# Learned estimates of DFT results for possibly hypothetical materials

Al0.4375Ga0.5625As0.75P0.25/Ga0.4375In0.5625P interface (substrate: GaAs(001)); ML-HSE06+SOC (remark: this method failed a lab check); CBO (second layer relative to the first layer) -0.18 eV
GaAs/Ga0.5In0.5As interface (substrate: In0.3125Al0.6875As(001)); ML-HSE06+SOC (remark: this method failed a lab check); CBO (second layer relative to the first layer) -0.26 eV